# Estimates from a network trained on simulations

crystal  space group  case  theory  remark  result
V2BaAs2  I4/mmm  (101) face  ML-DFT-r2SCAN  -  workfunction 3.85 eV
La4Nb3Al3Cu3Pd3  R-3  -  ML-DFT-PBEsol  -  intrinsic resistivity at 300 K 164 uOhm cm
Sc2TeSe2  R3m  Se vacancy, in the growth that favours it most  ML-r²SCAN+rVV10 with HSE06 band edges  further charges may be stable  E_form (EF at midgap) 1.53 eV
SrSeO3  P21/c  -  ML-DFT-HSE06  -  predicted band gap Eg 5.85 eV